| formula | space group | method | valence-band hole effective mass [m_e] |
|---|---|---|---|
| As2In2SSeZn2 | C2 | ML-r2SCAN+rVV10 | 0.44 |
| Bi5Cd2Mg3Sb5Sr10 | C2/m | ML-r2SCAN+rVV10 | 0.42 |
| Ca4CuO10TaV | Imma | ML-r2SCAN+U | 2.20 |
| Al3Ga2I9S | C2/m | ML-r2SCAN+U+rVV10 | 2.58 |
| Cs2I3K5O2 | I4/mmm | ML-r2SCAN+rVV10 | 2.16 |
| C8Cl8N4O2S | Cc | ML-r2SCAN+rVV10 | 10.4 |
| AlBiInSiTe6 | Pc | ML-DFT (r2SCAN) | 1.68 |
| SrIrO4 | I41/a | ML-DFT (r2SCAN) | 9.6 |
| Ca3O8V2 | R-3m | ML-DFT (r2SCAN) | 2.43 |
| C2H12N6O6S2Sr | Fdd2 | ML-r2SCAN+rVV10 | 9.9 |
| Al15O32PSn8 | P1 | ML-DFT (r2SCAN) | 5.0 |
| AgGdRaS3 | Cmcm | ML-r2SCAN+rVV10 | 0.98 |
| ordered Li0.5Na0.5Br | P-4m2 | ML-r2SCAN+rVV10 | 2.33 |
| AlGaLi2Se4 | I-4 | ML-r2SCAN+rVV10 | 0.95 |
| K2LaBiTe4 | P2/m | ML-r2SCAN+rVV10 | 1.05 |
| HfO10Te2Zr | P2_1/c | ML-DFT (r2SCAN) | 3.5 |